Task: estimate the ML-DFT-r2SCAN result for an isolated Ru impurity in Cu.
Answer: solution energy relative to the elemental solute 1.06 eV

Task: estimate the ML-r²SCAN+rVV10 result for an isolated Cu impurity in rhombohedral Ta (space group R3̄m, #166).
Answer: solution energy relative to the elemental solute 0.72 eV